Approximate values from a learned model for materials that may not exist:

formula & space group & method & largest shear piezoelectric strain coefficient [pC/N] \\
\hline
ordered MgTe$_{0.75}$S$_{0.25}$ & P3m1 & ML-r²SCAN+rVV10 and r²SCAN & 14 \\
Sr$_{3}$TiSe$_{2}$O$_{9}$ & C2 & ML-r²SCAN+U and PBEsol+U & 30 \\
ordered Bi$_{2}$Te$_{2.5}$Se$_{0.5}$ & Cm & ML-r²SCAN+rVV10 and r²SCAN & 17 \\
BiInO3 & R3m & ML-r2SCAN & 161 \\
MgSrAl4O8 & R3m & ML-r²SCAN+U and HSE06 & 8 \\
Sr$_{4}$TbO(BO$_{3}$)$_{3}$ & Cm & ML-r2SCAN & 14 \\
BaSrCdSb2 & Cmc21 & ML-r²SCAN+rVV10 and r²SCAN & 42 \\
Ba$_{3}$MnGa$_{5}$O$_{14}$ & P321 & ML-r²SCAN+U and HSE06 & 11 \\
MgTc4O12 & P1 & ML-r²SCAN+U and HSE06 & 29 \\
SrAlGeH & P3m1 & ML-r2SCAN & 9 \\
SrAg$_{2}$SiSe$_{3}$Te & P1 & ML-r²SCAN+rVV10 and r²SCAN & 29 \\
AgZn$_{2}$YSe$_{4}$ & I$\bar{4}$2m & ML-r2SCAN & 8 \\
Sr$_{6}$MgSiAsP$_{5}$ & Cmc2$_{1}$ & ML-r²SCAN+rVV10 and r²SCAN & 8 \\
Cu2BaSiSe4 & I-42m & ML-r2SCAN & 11 \\
Cu$_{2}$La$_{2}$O$_{5}$ & Pna2$_{1}$ & ML-r²SCAN and HSE06 & 1.7 \\
AgAsO$_{2}$ & R3c & ML-r2SCAN & 22 \\